Machine-learning estimates, not calculations

At the estimated r2SCAN+rVV10 level, C2/m Ni3Sn4(20-1) on Pm-3n Mo3Si(110) shows an ideal work of separation (W_sep) of 3.88 J m-2.